Values estimated by a neural network for real and hypothetical materials.

With ML-HSE06, we obtain for the PdP2S6 (010) surface (space group Pmna) (from the bulk band edges) a valence band maximum below the vacuum level of 6.76 eV.
With ML-r²SCAN+rVV10, we obtain for the (110) surface of KNaScInTe4 (space group Pna21) (from the bulk band edges) a valence band maximum below the vacuum level of 4.63 eV.
Calculations on the TiZn3Ga2Bi4O14 (0001) surface (space group R3) (from the bulk band edges) with ML-r2SCAN yield a valence band maximum below the vacuum level of 5.49 eV.
Calculations on the (100) surface of CaBe3O4 (space group Ama2) (from the bulk band edges) with ML-r2SCAN yield a valence band maximum below the vacuum level of 5.48 eV.
Calculations on the (100) surface of NiGeS (space group Pca21) (from the bulk band edges) with ML-r2SCAN yield a valence band maximum below the vacuum level of 5.22 eV.
Calculations on the Sr6InN5 (10-12) surface (space group P6_3/mcm) (from the bulk band edges) with ML-r2SCAN yield a valence band maximum below the vacuum level of 2.52 eV.
Calculations on the CuSi23O48 (010) surface (space group C2) (from the bulk band edges) with ML-r2SCAN yield a valence band maximum below the vacuum level of 7.73 eV.
With ML-HSE06, we obtain for the (100) surface of ScPtSb (space group F-43m) (from the bulk band edges) a valence band maximum below the vacuum level of 4.07 eV.
With ML-HSE06, we obtain for the K2PdS2 (001) surface (space group Immm) (from the bulk band edges) a valence band maximum below the vacuum level of 2.84 eV.
Calculations on the (001) surface of B2GaAs3 (space group I-4m2) (from the bulk band edges) with ML-r²SCAN+rVV10 yield a valence band maximum below the vacuum level of 4.79 eV.
With ML-HSE06, we obtain for the RhP15 (1-10) surface (space group P-1) (from the bulk band edges) a valence band maximum below the vacuum level of 5.61 eV.
Calculations on the (20-1) surface of Rb3NaHo4Cl16 (space group C2) (from the bulk band edges) with ML-r²SCAN+rVV10 (remark: 4f levels left out) yield a valence band maximum below the vacuum level of 7.72 eV.
With ML-HSE06, we obtain for the Na2RuF6 (101) surface (space group P4_2/mnm) (from the bulk band edges) a valence band maximum below the vacuum level of 7.35 eV.
Calculations on the (100) surface of Cd5TeSe4 (space group I-4m2) (from the bulk band edges) with ML-r²SCAN+rVV10 yield a valence band maximum below the vacuum level of 5.71 eV.
With ML-HSE06, we obtain for the SrSn4Te5 (011) surface (space group Immm) (from the bulk band edges) a valence band maximum below the vacuum level of 4.28 eV.
With ML-HSE06, we obtain for the Ba2InOsO6 (110) surface (space group Fm-3m) (from the bulk band edges) a valence band maximum below the vacuum level of 5.96 eV.
Calculations on the (100) surface of YAgS2 (space group P21/c) (from the bulk band edges) with ML-r2SCAN yield a valence band maximum below the vacuum level of 5.85 eV.
Calculations on the (001) surface plane of ZrF4 (zirconium fluoride) (space group P2_1/c) (from the bulk band edges) with ML-r2SCAN yield a valence band maximum below the vacuum level of 11.31 eV.
Calculations on the La2ZnS4 (110) surface (space group Pnma) (from the bulk band edges) with ML-HSE06 yield a valence band maximum below the vacuum level of 6.70 eV.
With ML-HSE06, we obtain for the (011) surface of ZrScInSF8 (space group P21/c) (from the bulk band edges) a valence band maximum below the vacuum level of 8.13 eV.
With ML-HSE06, we obtain for the wurtz-stannite Cu2MgSiS4 (230) surface (from the bulk band edges) a valence band maximum below the vacuum level of 5.76 eV.
Calculations on the MgZnCoF6 (0001) surface (space group P-31c) (from the bulk band edges) with ML-r²SCAN+U yield a valence band maximum below the vacuum level of 7.93 eV.
With ML-HSE06, we obtain for the (11-2) surface plane of HfMo2O8 (hafnium molybdate) (space group C2/m) (from the bulk band edges) a valence band maximum below the vacuum level of 9.39 eV.
With ML-r²SCAN+rVV10, we obtain for the (110) surface of CsSbS2 (space group P21/c) (from the bulk band edges) a valence band maximum below the vacuum level of 4.33 eV.
With ML-HSE06, we obtain for the (010) surface of C15H11AsOS2 (space group Cc) (from the bulk band edges) a valence band maximum below the vacuum level of 5.65 eV.
With ML-r2SCAN, we obtain for the (101) surface plane of ZrO2 (zirconium oxide) (space group I4_1/amd) (from the bulk band edges) a valence band maximum below the vacuum level of 7.64 eV.
With ML-r2SCAN, we obtain for the CaReO4I·2H2O (110) surface (space group Cmcm) (from the bulk band edges) a valence band maximum below the vacuum level of 6.68 eV.
Calculations on the (01-12) surface plane of Rb2SnF6 (rubidium hexafluorostannate(IV)) (space group P-3m1) (from the bulk band edges) with ML-HSE06 yield a valence band maximum below the vacuum level of 10.45 eV.
With ML-r²SCAN+rVV10, we obtain for the (010) surface of Ba2Ga2Te5 (space group Pna21) (from the bulk band edges) a valence band maximum below the vacuum level of 5.24 eV.
Calculations on the Sb3PSe6 (10-1) surface (space group P2_1/m) (from the bulk band edges) with ML-r²SCAN+rVV10 yield a valence band maximum below the vacuum level of 4.85 eV.
Calculations on the PtRuO4 (100) surface (space group C2/m) (from the bulk band edges) with ML-HSE06 yield a valence band maximum below the vacuum level of 7.69 eV.
Calculations on the (110) surface plane of MgAl2O4 (magnesium aluminum oxide) (space group Fd-3m) (from the bulk band edges) with ML-HSE06 yield a valence band maximum below the vacuum level of 7.85 eV.